ML estimates for known or invented materials

At the ML-DFT (r2SCAN) level, AgBSeS [Cc] shows a maximum effective transverse piezoelectric stress constant of a clamped thin film of 0.51 C/m2.

At the ML-DFT (r2SCAN) level, KScC2O6 [I-42d] (at 300 K) shows a phononic part of the thermal conductivity of 1.37 W/(m·K).

At the ML-r2SCAN+rVV10 level, magnesium indium telluride [I-4] (at 300 K) shows a wave-like tunneling share of κL in percent of 1.5.

According to ML-DFT (r2SCAN), Rh2CoAg5 [Pbam] has a product of resistivity and electron mean free path along the least favourable axis of 19.3 ×10⁻¹⁶ Ω m².

According to ML-DFT (r2SCAN), Au3AgMg2Hf12Ca6 [P4/mmm] has a resistivity scaling figure of merit ρλ for the best axis of 19.7 ×10⁻¹⁶ Ω m².

At the ML-DFT (r2SCAN) level, ZnFe3SiIr4Ru3 [Cmmm] shows a maximum on-site magnetic moment of 3.30 μB.

According to ML-r2SCAN+rVV10, CdCa2SeS2 [Cmcm] (at 300 K) has a median group velocity of heat-carrying phonons of 2.22 km/s.

According to ML-r2SCAN+rVV10, CdIn5O8 [C2] has a cohesive energy Ec including the spin-orbit interaction of 4.26 eV/atom.

At the ML-r2SCAN + spin-orbit coupling level, Pt2FeNdSr2Se5S2 [C2/m] shows a coefficient α of the linear-in-k spin splitting in the conduction band of 0.0000 eV Å.

At the ML-DFT (r2SCAN) level, a neutral vacant O site (Va_O) in potassium pentavanadate [P31m] shows a change in total supercell magnetisation on introducing a vacancy of 1.948 μB.

At the ML-DFT (r2SCAN) level, Y4NiSi3O13 [P63] (at 300 K) shows a lattice thermal conductivity along the c axis of 2.06 W/(m·K).

According to ML-DFT (r2SCAN), ordered Ga0.4In0.6 [R-3m] has an interband ε2 at 0.5 eV of 149.

At the ML-r2SCAN shifted to the HSE06 gap level, BiLiK2F6 [Fm-3m] shows a direct absorption coefficient at 589 nm of 0.0 per μm.

According to ML-DFT (r2SCAN), SnMn3Ta2 [P63/mmc] has a reflectivity at 650 nm of 56.9 %.

At the ML-DFT (r2SCAN) level, HfLiGe2 [Pnma] shows a reflectivity at 633 nm of 47.4 %.

According to ML-DFT (r2SCAN), In5IrCe [P4/mmm] has a degree of spin polarization of the current of -21 %.